Li3ScIn3N5 (Fmmm)
functional: ML-DFT-r2SCAN
estimated bandgap: 0.9 eV

NbGe2/ZnSe(110)
functional: ML-r2SCAN with HSE06 band edges
remark: this method failed a lab check
φBn: 1.1 eV

Mg5Be3Zn5NiTe14 (C2), Rh on Ni's site, in the growth that favours it most
functional: ML-r2SCAN with HSE06 band edges
remark: further charges may be stable
energy of defect formation with the Fermi level at the gap centre: 1.3 eV

Y3ZrAl3Bi3As3S17 (Cm)
functional: ML-r2SCAN+rVV10
shear modulus: 21 GPa

Ni3Al/Ge(100)
functional: ML-r2SCAN with HSE06 band edges
remark: this method failed a lab check
φBn: 0.6 eV

Ca11Sb3PdAu2 (Pm)
functional: ML-r2SCAN+rVV10
plasma frequency: 1.5 eV

P63/mmc Re(10-11) on P42/mnm ZnF2(101)
functional: ML-r2SCAN+rVV10 with HSE06 band edges
remark: this method failed a lab check
φBn: 1.9 eV

Si1−xGex (x = 0.25)/Si heterojunction on a (110) Si0.5Ge0.5 substrate
functional: ML-HSE06+SOC
remark: this method failed a lab check
conduction band step from the first layer to the second layer: -0.2 eV